These calculated values have been blurred a little, so none is exact.

With the approximate DFT-HSE06 functional, the bulk-to-interface segregation energy ΔE_seg (Si0.5Ge0.5 bulk reference) for Zn in place of Ge or Si at the interface of Si0.5Ge0.5 on Ge(001) (1.55×10¹⁴ per cm²) (remark: the alloy is an ordered stand-in) works out to about -0.37 eV.
With the approximate DFT-r2SCAN functional, the bulk-to-interface segregation energy ΔE_seg (GaSb bulk reference) for bismuth occupying the antimony site at the boundary between the InAs layer and the underlying GaSb(001) (1.33×10¹⁴ atoms/cm²) works out to 0.02 eV.
Our approximate DFT-HSE06 estimate of the bulk-to-interface segregation energy ΔE_seg (GaAs bulk reference) for Al_Ga or Al_In at the In0.5Ga0.5P/GaAs(001) interface (1.56×10¹⁴ atoms/cm²) is about -0.2 eV.
What does approximate DFT-r2SCAN give for the bulk-to-interface segregation energy ΔE_seg (AlAs bulk reference) of Mg_Al or Mg_Ga at the AlAs/GaAs(001) interface (0.78×10¹⁴ atoms/cm²)? -0.15 eV.
If you need the bulk-to-interface segregation energy ΔE_seg (GaN bulk reference) for arsenic occupying the nitrogen site at the boundary between the Al0.25Ga0.75N layer and the underlying GaN(0001) (0.71×10¹⁴ atoms/cm²), approximate DFT-r2SCAN gives 0.01 eV.
With the approximate DFT-r2SCAN functional, the bulk-to-interface segregation energy ΔE_seg (In0.5Ga0.5As bulk reference) for Ge_Ga or Ge_In at the In0.5Ga0.5As/InP(001) interface (0.72×10¹⁴ atoms/cm²) works out to 0.07 eV.
For reference, the approximate DFT-r2SCAN bulk-to-interface segregation energy ΔE_seg (GaP bulk reference) for F in an interfacial interstitial site of the GaP/Si(001) heterostructure (0.84×10¹⁴ atoms/cm²) is -0.24 eV.
The bulk-to-interface segregation energy ΔE_seg (GaAs bulk reference) for carbon occupying the arsenic site at the boundary between the Al0.5Ga0.5As layer and the underlying GaAs(001) (1.56×10¹⁴ atoms/cm²), according to approximate DFT-r2SCAN, is -0.3 eV.
For the bulk-to-interface segregation energy ΔE_seg (GaAs bulk reference) for tellurium occupying the arsenic site at the boundary between the AlAs layer and the underlying GaAs(001) (1.56×10¹⁴ atoms/cm²), the approximate DFT-HSE06 value is 0.07 eV.
Density functional theory with approximate DFT-HSE06 puts the bulk-to-interface segregation energy ΔE_seg (Si0.75Ge0.25 bulk reference) for Cu as an interstitial at the interface of Si0.75Ge0.25 on Si(110) (1.19×10¹⁴ per cm²) (remark: the alloy is an ordered stand-in) at about -0.04 eV.
For antimony occupying the arsenic site at the boundary between the AlAs layer and the underlying GaAs(001) (1.56×10¹⁴ atoms/cm²), we find the approximate DFT-HSE06 bulk-to-interface segregation energy ΔE_seg (GaAs bulk reference) to be about 0.11 eV.
If approximate DFT-r2SCAN is used for Be in place of Ge or Si at the interface of Si0.5Ge0.5 on Si(001) (0.84×10¹⁴ per cm²) (remark: the alloy is an ordered stand-in), the resulting ΔE_seg (bulk Si → interface) is about -0.5 eV.
The approximate DFT-HSE06 number for the bulk-to-interface segregation energy ΔE_seg (GaSb bulk reference) of zinc occupying the gallium site at the boundary between the InAs layer and the underlying GaSb(001) (1.33×10¹⁴ atoms/cm²) is -0.1 eV.
In the case of the copper interstitial at the interface between Al0.25Ga0.75As and the GaAs(001) substrate (0.78×10¹⁴ atoms/cm²), the bulk-to-interface segregation energy ΔE_seg (GaAs bulk reference) from approximate DFT-r2SCAN is about -0.07 eV.
The approximate DFT-HSE06 value of the bulk-to-interface segregation energy ΔE_seg (Si0.75Ge0.25 bulk reference) for substitutional As on Ge or Si sites at the Si/Si0.75Ge0.25(001) heterointerface (1.66×10¹⁴ atoms/cm²) (remark: the alloy is an ordered stand-in) is about 0.1 eV.
